{"compound": "LaGa3O6", "space_group": "Pbcn", "system": "at 300 K", "method": "ML-r2SCAN", "κL (isotopically pure) [W m⁻¹ K⁻¹]": 2.94}
{"compound": "CdGaPS", "space_group": "R3m", "method": "ML-r2SCAN", "mean κ_lat at 300 K with no phonon–isotope scattering (r2SCAN phonon BTE) [W m⁻¹ K⁻¹]": 19.9}
{"compound": "Na2Hg3Ge3As4S4", "space_group": "#81", "system": "temperature: 300", "method": "ML-r2SCAN", "mean κ_lat at 300 K with no phonon–isotope scattering (r2SCAN phonon BTE) [W m⁻¹ K⁻¹]": 0.52}
{"compound": "H20C5N10O3", "space_group": "P1", "system": "at 300 K", "method": "ML-r2SCAN", "κL (isotopically pure) [W m⁻¹ K⁻¹]": 1.93}
{"compound": "Ba8SbAsP2I4", "space_group": "#1", "system": "temperature: 300", "method": "ML-r²SCAN+rVV10", "mean κ_lat at 300 K with no phonon–isotope scattering (r2SCAN phonon BTE) [W m⁻¹ K⁻¹]": 0.89}
{"compound": "Zr4Cu7GeO20", "space_group": "#80", "system": "300 K", "method": "ML-r2SCAN", "κL (isotopically pure) [W m⁻¹ K⁻¹]": 7.7}
{"compound": "Ga3O3(AsO4)", "space_group": "R3m", "system": "temperature: 300", "method": "ML-r2SCAN", "mean κ_lat at 300 K with no phonon–isotope scattering (r2SCAN phonon BTE) [W m⁻¹ K⁻¹]": 5.0}
{"compound": "sodium bismuth oxide (Na5BiO5)", "space_group": "#114", "system": "300 K", "method": "ML-r2SCAN", "κL (isotopically pure) [W m⁻¹ K⁻¹]": 2.05}
{"compound": "LaNb3O9", "space_group": "P21/m", "method": "ML-r2SCAN", "mean κ_lat at 300 K with no phonon–isotope scattering (r2SCAN phonon BTE) [W m⁻¹ K⁻¹]": 2.17}
{"compound": "lutetium pyrogermanate", "space_group": "#11", "method": "ML-r2SCAN", "mean κ_lat at 300 K with no phonon–isotope scattering (r2SCAN phonon BTE) [W m⁻¹ K⁻¹]": 6.2}
{"compound": "sodium calcium phosphide (NaCaP)", "space_group": "#4", "system": "300 K", "method": "ML-r²SCAN+rVV10", "κL (isotopically pure) [W m⁻¹ K⁻¹]": 2.52}
{"compound": "La2TiAlFe2O9", "space_group": "#12", "system": "300 K", "method": "ML-r²SCAN+U", "κL (isotopically pure) [W m⁻¹ K⁻¹]": 4.2}
{"compound": "Ag2SiO3", "space_group": "Cmc21", "system": "temperature: 300", "method": "ML-r2SCAN", "mean κ_lat at 300 K with no phonon–isotope scattering (r2SCAN phonon BTE) [W m⁻¹ K⁻¹]": 1.28}
{"compound": "AuFr3As2Se2", "space_group": "#115", "method": "ML-r²SCAN+rVV10", "mean κ_lat at 300 K with no phonon–isotope scattering (r2SCAN phonon BTE) [W m⁻¹ K⁻¹]": 0.288}
{"compound": "LiBaAs", "space_group": "Cm", "method": "ML-r2SCAN", "mean κ_lat at 300 K with no phonon–isotope scattering (r2SCAN phonon BTE) [W m⁻¹ K⁻¹]": 2.12}
{"compound": "Rb4Ga2Ni2GeTe6", "space_group": "P21/c", "system": "temperature: 300", "method": "ML-r2SCAN", "mean κ_lat at 300 K with no phonon–isotope scattering (r2SCAN phonon BTE) [W m⁻¹ K⁻¹]": 0.35}
{"compound": "InSiO", "space_group": "#166", "system": "300 K", "method": "ML-r²SCAN+rVV10", "κL (isotopically pure) [W m⁻¹ K⁻¹]": 17.3}
{"compound": "In4Bi4Te3S6O3", "space_group": "#3", "system": "temperature: 300", "method": "ML-r²SCAN+rVV10", "mean κ_lat at 300 K with no phonon–isotope scattering (r2SCAN phonon BTE) [W m⁻¹ K⁻¹]": 1.05}
{"compound": "Ra2Li10Mg6SeO13", "space_group": "#9", "system": "300 K", "method": "ML-r2SCAN", "κL (isotopically pure) [W m⁻¹ K⁻¹]": 2.19}
{"compound": "Cs3KNpUSe6", "space_group": "#2", "method": "ML-r²SCAN+rVV10", "mean κ_lat at 300 K with no phonon–isotope scattering (r2SCAN phonon BTE) [W m⁻¹ K⁻¹]": 1.03}
{"compound": "dicesium disulfide", "space_group": "#71", "method": "ML-r²SCAN+rVV10", "mean κ_lat at 300 K with no phonon–isotope scattering (r2SCAN phonon BTE) [W m⁻¹ K⁻¹]": 0.95}
{"compound": "rhabdophane-type lanthanum orthophosphate", "system": "300 K", "method": "ML-r2SCAN", "κL (isotopically pure) [W m⁻¹ K⁻¹]": 4.0}
{"compound": "aluminum vanadium copper oxide (Al2VCu3O6)", "space_group": "#36", "method": "ML-r2SCAN", "mean κ_lat at 300 K with no phonon–isotope scattering (r2SCAN phonon BTE) [W m⁻¹ K⁻¹]": 12.5}
{"compound": "Ge6PdPtSe8", "space_group": "#2", "system": "temperature: 300", "method": "ML-r2SCAN", "mean κ_lat at 300 K with no phonon–isotope scattering (r2SCAN phonon BTE) [W m⁻¹ K⁻¹]": 3.6}
{"compound": "Sr6CdSn(BO3)6", "space_group": "#148", "system": "300 K", "method": "ML-r2SCAN", "κL (isotopically pure) [W m⁻¹ K⁻¹]": 1.73}
{"compound": "Al3Sn(BO3)4", "space_group": "R32", "system": "at 300 K", "method": "ML-r2SCAN", "κL (isotopically pure) [W m⁻¹ K⁻¹]": 9.1}
{"compound": "strontium calcium nitride (Sr2Ca7N6)", "space_group": "#8", "system": "temperature: 300", "method": "ML-r2SCAN", "mean κ_lat at 300 K with no phonon–isotope scattering (r2SCAN phonon BTE) [W m⁻¹ K⁻¹]": 2.15}
{"compound": "sodium gallium iodide (NaGaI2)", "space_group": "#123", "system": "300 K", "method": "ML-r²SCAN+rVV10", "κL (isotopically pure) [W m⁻¹ K⁻¹]": 0.98}
{"compound": "Hf2FeGe4N9", "space_group": "#12", "method": "ML-r2SCAN", "mean κ_lat at 300 K with no phonon–isotope scattering (r2SCAN phonon BTE) [W m⁻¹ K⁻¹]": 21.6}
{"compound": "barium calcium gallium fluoride (BaCaGaF7)", "space_group": "#13", "method": "ML-r2SCAN", "mean κ_lat at 300 K with no phonon–isotope scattering (r2SCAN phonon BTE) [W m⁻¹ K⁻¹]": 1.30}
{"compound": "Ba2Ho3Te5As3P2", "space_group": "#156", "system": "300 K", "method": "ML-r2SCAN", "κL (isotopically pure) [W m⁻¹ K⁻¹]": 1.67}
{"compound": "AgMgAlSe3", "space_group": "Cm", "method": "ML-r²SCAN+rVV10", "mean κ_lat at 300 K with no phonon–isotope scattering (r2SCAN phonon BTE) [W m⁻¹ K⁻¹]": 1.73}